Surrogate-model predictions

When a-In–Sn–W–Ti–O (8.9 at.% In, 8.3 at.% Sn, 8.6 at.% W, 6.1 at.% Ti and 68.1 at.% O) is calculated with ML-r2SCAN with HSE06's shift (remark: a learned potential made the glass; this method failed a lab check), the predicted band gap energy by the Tauc method is 3.81 eV.